Estimated by a model fitted to DFT

wurtzite GaN (space group P63mc, #186), pair made of a La-on-Ga substitution and a Ba-on-Ga substitution by ML-predicted hybrid DFT (HSE06) => binding energy (positive if they attract) (Ba_Ga(+1) + La_Ga(+1) → Ba_Ga–La_Ga(+2)) 0.24 eV
beta-SiC, pair made of a S-on-C substitution and a Be-on-Si substitution by ML-hybrid DFT (HSE06) => binding energy (positive if they attract) (between neutral defects) 5.94 eV
α-Al2O3 (space group R-3c, #167), pair made of a Cu interstitial and a Be-on-Al substitution by surrogate hybrid DFT (HSE06) (remark: shallow levels aren't counted) => transition level above valence band (0/-2) 7.64 eV
In2O3 (space group Ia-3), Mo migration by the interstitial mechanism, bixbyite, charge +4 by ML-predicted hybrid DFT (HSE06) => migration barrier 1.78 eV
baddeleyite-type HfO2, pair made of a N interstitial and a Na-on-Hf substitution by surrogate hybrid DFT (HSE06) => binding energy (positive if they attract) (Fermi level at the host's own trapped hole's level) 1.1 eV
anatase (TiO2), pair made of a H interstitial and a B-on-Ti substitution by estimated hybrid DFT (HSE06) => binding energy (positive if they attract) (B_Ti(-1) + H_i(+1) → B_Ti–H_i(0)) 0.72 eV
m-ZrO2, pair made of a missing Zr atom and a Re-on-Zr substitution by surrogate hybrid DFT (HSE06) (remark: shallow levels aren't counted) => transition level below conduction band (-1/-2) 2.14 eV
c-BN, pair made of an O-on-N substitution and a La-on-B substitution by ML-estimated hybrid DFT (HSE06) => binding energy (positive if they attract) (La_B(0) + O_N(0) → La_B–O_N(0)) 2.07 eV